Surrogate-model predictions

Task: estimate the ML-predicted DFT-HSE06 result for Re on Ga's site next to Te on N's site in wurtzite GaN (P63mc).
Answer: E_b ((Re_Ga-Te_N)[3+] from Re_Ga[2+] + Te_N[1+], isolated defects minus complex) -0.83 eV

Q: What does ML-estimated DFT-HSE06 give for the (K_Zr–H_i) defect complex in monoclinic zirconium dioxide (P2_1/c)?
A: The E_b ((K_Zr-H_i)[4-] from K_Zr[3-] + H_i[1-], isolated defects minus complex) is -0.06 eV.

Task: estimate the estimated DFT-HSE06 result for the (C_O–Ga_O) defect complex in β-gallium(III) oxide (C2/m).
Answer: E_b ((C_O-Ga_O)[5+] from C_O[2+] + Ga_O[3+], isolated defects minus complex) -0.17 eV

Q: What does surrogate DFT-HSE06 give for interstitial sulfur diffusion in MgO (magnesia) (Fm-3m) (rock-salt, charge state -2)?
A: The migration barrier is 1.81 eV.

Task: estimate the ML-estimated DFT-r2SCAN result for diffusion of the K_N-V_N complex in ZrN (zirconium mononitride) (Fm-3m) (rock-salt).
Answer: migration barrier 3.59 eV

Task: estimate the ML-estimated DFT-r2SCAN result for diffusion of the Cl_Mo-V_Mo complex in Mo (molybdenum) (Im-3m) (bcc).
Answer: migration barrier 1.41 eV

Task: estimate the ML-DFT-HSE06 result for Sc on Ce's site next to W on Ce's site in ceria (CeO2) (Fm-3m) (remark: shallow levels aren't counted).
Answer: (1-/2-) double acceptor level above the valence band 3.51 eV

Task: estimate the ML-DFT-r2SCAN result for He migration by the interstitial mechanism in Ag (Fm-3m) (fcc).
Answer: migration barrier 0.12 eV

Task: estimate the estimated DFT-HSE06 result for Si on Hf's site next to interstitial F in HfSiO4 (I41/amd) (remark: shallow levels aren't counted).
Answer: (2+/1+) double donor level above the valence band 0.06 eV

Q: What does ML-predicted DFT-HSE06 give for the (Be_Ti–Be_Ti) defect complex in anatase titania?
A: The E_b ((Be_Ti-Be_Ti)[1+] from Be_Ti[0] + Be_Ti[1+], isolated defects minus complex) is 1.24 eV.

Task: estimate the ML-estimated DFT-HSE06 result for Be on Si's site next to N on Si's site in 4H-SiC (P63mc) (remark: shallow levels aren't counted).
Answer: (1+/0) donor level above the valence band 0.02 eV

Task: estimate the ML-predicted DFT-HSE06 result for interstitial palladium diffusion in AlN (aluminum nitride) (P6_3mc) (wurtzite, charge state +2).
Answer: migration barrier 1.53 eV

Q: What does surrogate DFT-HSE06 give for the (Na_Al–Fe_i) defect complex in θ-aluminum oxide (remark: shallow levels aren't counted)?
A: The (2+/1+) double donor level above the valence band is 0.9 eV.

Q: What does ML-predicted DFT-r2SCAN give for interstitial argon diffusion in Y2O3 (yttria) (Ia-3) (bixbyite, charge state 0)?
A: The migration barrier is 1.31 eV.

Q: What does estimated DFT-HSE06 give for Al on Zn's site next to Nb on Zn's site in zinc-blende ZnS (F-43m)?
A: The E_b ((Al_Zn-Nb_Zn)[1+] from Al_Zn[1+] + Nb_Zn[0], isolated defects minus complex) is 0.12 eV.

Task: estimate the ML-estimated DFT-HSE06 result for the (Au_Si–Mg_Si) defect complex in diamond cubic silicon (remark: shallow levels aren't counted).
Answer: (0/1-) acceptor level above the valence band 0.49 eV